{"compound": "YN5O14", "space_group": "C2/c", "system": "Cl on O's site, in the growth that favours it most", "method": "ML-r2SCAN with HSE06 band edges", "remark": "further charges may be stable", "energy of formation for net charge -1 with the electron chemical potential at the VBM [eV]": 5.1}
{"compound": "SrAgSF", "space_group": "#129", "system": "S vacancy defect, in the growth that favours it most", "method": "ML-r2SCAN+rVV10 with HSE06 band edges", "remark": "further charges may be stable", "energy of formation for net charge -1 with the electron chemical potential at the VBM [eV]": 4.6}
{"compound": "Cd4Te3S", "space_group": "Pmm2", "system": "Cl on S's site, in the growth that favours it most", "method": "ML-r2SCAN+rVV10 with HSE06 band edges", "remark": "further charges may be stable", "energy of formation for net charge -1 with the electron chemical potential at the VBM [eV]": 2.5}
{"compound": "Mg5CaO6", "space_group": "#12", "system": "C replacing O, in the growth that favours it most", "method": "ML-r2SCAN with HSE06 band edges", "remark": "further charges may be stable", "energy of formation for net charge -1 with the electron chemical potential at the VBM [eV]": 7.6}